| compound | space group | theory | electron effective mass m* [m_0] |
|---|---|---|---|
| triclinic Am2Tm3Nd15O30 | #1 | ML-r²SCAN | 23 |
| monoclinic PbGeAs2O8 | #15 | ML-r²SCAN | 0.5 |
| Ba5Na2SiSn3O14 | C2/c | ML-r²SCAN | 0.4 |
| tetragonal MnMgSe2 | #115 | ML-r²SCAN+rVV10 | 0.8 |
| BaAl4ZnS8 | Cccm | ML-r²SCAN | 0.6 |
| As4S5 | P21/m | ML-r²SCAN | 0.9 |
| orthorhombic Co2La3O7 | #36 | ML-r²SCAN+U | 3 |
| monoclinic HoYO3 | #11 | ML-r²SCAN+rVV10 | 0.6 |
| orthorhombic Fe4Mg2CaSrO10 | #63 | ML-r²SCAN+U | 7 |
| rhombohedral Ca3MgBr8 | #166 | ML-r²SCAN+rVV10 | 0.5 |
| tetragonal RuMnPb2O6 | #107 | ML-r²SCAN+U | 1.9 |
| monoclinic C6H6AgNO2 | #14 | ML-r²SCAN+rVV10 | 4 |
| cubic Th3Cs4Fr2F18 | #199 | ML-r²SCAN | 0.8 |
| Cs2RhCl6 | Pnnm | ML-r²SCAN+rVV10 | 12 |
| AcTlFeCO3 | P21/m | ML-r²SCAN | 1.1 |
| tetragonal BeSrF4 | #123 | ML-r²SCAN | 0.6 |
| cubic Tl2TeMnCl6 | #225 | ML-r²SCAN+U+rVV10 | 0.5 |
| rhombohedral Rh2Lu3SCl13 | #160 | ML-r²SCAN+rVV10 | 3 |
| orthorhombic C7H8ClN | #19 | ML-r²SCAN+rVV10 | 5 |
| monoclinic C2H6OS | #14 | ML-r²SCAN+rVV10 | 1.7 |
| trigonal Nb3OCl7 | #156 | ML-r²SCAN+rVV10 | 5 |
| monoclinic HfPuBe2O6 | #12 | ML-r²SCAN | 14 |
| rhombohedral Cu4AgNa3O8 | #148 | ML-r²SCAN+U | 2.0 |
| monoclinic Sr2TeSe5 | #8 | ML-r²SCAN+rVV10 | 0.26 |